Surrogate-model predictions

rutile TiO2 (P42/mnm), iron–chlorine defect pair (Fe_Ti–Cl_O) by ML-predicted HSE (remark: shallow levels aren't counted) → (2+/1+) thermodynamic transition level above the valence band edge 0.55 eV
wurtzite GaN, carbon–germanium defect pair (C_i–Ge_Ga) by ML-estimated HSE → Eb for n-type limit, EF = Ec (positive means attraction) 0.79 eV
4H-SiC (P63mc), chromium–oxygen defect pair (Cr_i–O_C) by ML-HSE → Eb for O_C[2+] + Cr_i[1+] -> (O_C–Cr_i)[3+] (positive means attraction) -0.83 eV
β-Si3N4, nitrogen–manganese defect pair (N_i–Mn_Si) by ML-predicted HSE (remark: shallow levels aren't counted) → (3−/4−) thermodynamic transition level above the valence band edge 4.69 eV
diamond cubic Si, nitrogen–boron defect pair (N_i–B_Si) by ML-estimated HSE → Eb for B_Si[1−] + N_i[1+] -> (B_Si–N_i)[0] (positive means attraction) 1.24 eV
wurtzite ZnO (P63mc), interstitial H next to interstitial Zn by surrogate HSE → Eb for p-type limit, EF = Ev (positive means attraction) -0.88 eV
hexagonal La2O3 (P-3m1), I on O's site next to N on O's site by ML-predicted HSE → Eb for I_O[1+] + N_O[5+] -> (I_O–N_O)[6+] (positive means attraction) 0.44 eV
Si2N2O (Cmc21), hydrogen–calcium defect pair (H_i–Ca_Si) by estimated HSE (remark: shallow levels aren't counted) → acceptor ionization energy (0/1−) 1.51 eV
corundum (Al2O3), cobalt–hafnium defect pair (Co_i–Hf_Al) by estimated HSE → Eb for Hf_Al[1+] + Co_i[1+] -> (Hf_Al–Co_i)[2+] (positive means attraction) -0.15 eV
ordered Hf0.5Zr0.5O2 (Pc), iron–zinc defect pair (Fe_i–Zn_Zr), long-range-ordered alloy by surrogate HSE → Eb for Zn_Zr[2−] + Fe_i[2+] -> (Zn_Zr–Fe_i)[0] (positive means attraction) 1.63 eV
zinc-blende Si0.5Ge0.5, vacancy–oxygen defect pair (Vac_Ge–O_Si), long-range-ordered alloy by ML-predicted HSE → Eb for O_Si[0] + Vac_Ge[2−] -> (O_Si–Vac_Ge)[2−] (positive means attraction) 2.41 eV
sphalerite-type CdTe, nitrogen–indium defect pair (N_Te–In_Cd) by estimated HSE → Eb for neutral pair from neutral constituents (positive means attraction) 1.99 eV
cubic InP (F-43m), magnesium–iodine defect pair (Mg_In–I_P) by ML-estimated HSE → Eb for I_P[2+] + Mg_In[1−] -> (I_P–Mg_In)[1+] (positive means attraction) 0.92 eV
CuAu-I ordered In0.5Ga0.5As (P-4m2), vacancy–scandium defect pair (Vac_In–Sc_In), long-range-ordered alloy by ML-estimated HSE → Eb for neutral pair from neutral constituents (positive means attraction) 0.11 eV
ZnSe (F-43m), Vac_Zn-mediated Y_Zn diffusion, zinc-blende, 1- charge state by ML-r²SCAN → migration barrier 1.66 eV
h-BN (P63/mmc), Al on B's site next to Zr on B's site by ML-HSE → Eb for Al_B[0] + Zr_B[1+] -> (Al_B–Zr_B)[1+] (positive means attraction) 0.29 eV
monoclinic ZrO2, carbon–barium defect pair (C_O–Ba_Zr) by ML-HSE (remark: shallow levels aren't counted) → (2−/4−) thermodynamic transition level above the valence band edge 4.21 eV
ZrSiO4 (I41/amd), N migration by the vacancy mechanism, zircon-type, on O's site, paired with a vacancy of O, charge +3 by ML-predicted r²SCAN → migration barrier 2.1 eV
cassiterite (SnO2), sodium–magnesium defect pair (Na_Sn–Mg_Sn) by ML-estimated HSE (remark: shallow levels aren't counted) → (0/1−) thermodynamic transition level below the conduction band edge 1.96 eV
CaF2 (Fm-3m), interstitial antimony diffusion, fluorite-type, 3+ charge state by estimated HSE → migration barrier 1.99 eV
ZnTe (F-43m), Vac_Te-mediated I_Te diffusion, zinc-blende, 1+ charge state by ML-estimated r²SCAN → migration barrier 1.99 eV
InGaZnO4 (P2/m), interstitial argon diffusion, ordered crystalline, neutral charge state by ML-r²SCAN → migration barrier 1.07 eV
bixbyite Y2O3, zirconium–magnesium defect pair (Zr_Y–Mg_Y) by surrogate HSE (remark: shallow levels aren't counted) → (1+/0) thermodynamic transition level above the valence band edge 0.73 eV
zinc-blende GaAs, germanium–beryllium defect pair (Ge_Ga–Be_Ga) by surrogate HSE → Eb for neutral pair from neutral constituents (positive means attraction) 1.62 eV
wurtzite BeO, sulfur–boron defect pair (S_O–B_Be) by estimated HSE → Eb for B_Be[1+] + S_O[2+] -> (B_Be–S_O)[3+] (positive means attraction) -0.79 eV
Cu2O (Pn-3m), interstitial bromine diffusion, cuprite, 3+ charge state by estimated HSE → migration barrier 0.95 eV
β-Ga2O3 (C2/m), rhenium–calcium defect pair (Re_Ga–Ca_Ga) by ML-predicted HSE → Eb for Ca_Ga[1−] + Re_Ga[0] -> (Ca_Ga–Re_Ga)[1−] (positive means attraction) 0.14 eV
cubic Sc2O3 (Ia-3), B on Sc's site next to interstitial Li by ML-predicted HSE → Eb for B_Sc[2−] + Li_i[1+] -> (B_Sc–Li_i)[1−] (positive means attraction) 1.83 eV
m-HfO2, hydrogen–copper defect pair (H_i–Cu_i) by ML-HSE (remark: shallow levels aren't counted) → (0/2−) thermodynamic transition level above the valence band edge 5.2 eV
wurtzite AlN, hydrogen–carbon defect pair (H_i–C_Al) by ML-HSE (remark: shallow levels aren't counted) → (2+/0) thermodynamic transition level above the valence band edge 2.35 eV
zinc-blende ZnS, vacancy–silicon defect pair (Vac_Zn–Si_S) by surrogate HSE (remark: shallow levels aren't counted) → (2+/0) thermodynamic transition level above the valence band edge 0.94 eV
MgO (Fm-3m), copper–gallium defect pair (Cu_i–Ga_O) by estimated HSE → Eb for EF = Ev + Eg/2 (positive means attraction) 0.96 eV